# Surrogate-model predictions for materials that may not exist (not simulated directly)

ML-r²SCAN+rVV10 run on CuPd (110) on TaC (001) (rock salt structure) (remark: this method failed a lab check) finished: separation work = 2.87 J m-2
ML-r²SCAN+rVV10 run on Pt(001) on TaN(10−10) (tungsten carbide structure) (remark: this method failed a lab check) finished: separation work = 2.78 J m-2